Surrogate-model predictions

Within ML-estimated HSE06, F occupying one C site directly beside the Mg-on-Si substitution in 4H-SiC is found to have a binding energy (positive if they attract) (between neutral defects) of 5.74 eV. Al at a site normally held by Zn next to a single Ca atom replacing Zn in wurtzite ZnO was studied in ML-predicted HSE06, where its neutral binding energy equals 0.07 eV. Within estimated HSE06, Zn on Si's site next to Zr on Si's site in β-Si3N4 is found to have a stabilization energy of the pair in Zn_Si(-1) + Zr_Si(0) → Zn_Si–Zr_Si(-1) of 0.23 eV.